# ML estimates for materials that may not exist

Compound & Theory & Remark & Conduction-band edge of Si0.25Ge0.6875Sn0.0625 above that of Si0.4375Ge0.5625 [eV] \\
\hline
Si1−xGex (x = 0.5625)–Si0.25Ge0.6875Sn0.0625 heterointerface, pseudomorphic on GaAs(110) & ML-HSE06 + SOC & this method failed a lab check & 0.1 \\